ML estimates for possibly hypothetical materials (not first-principles results).

ML-HSE06 hybrid DFT run on monoclinic Mg₃ZnO₄ [Cm, #8], substitutional Li on the Zn site (LiZn) (remark: further charges may be stable) finished: acceptor ionization energy (0/−1) = 0.9 eV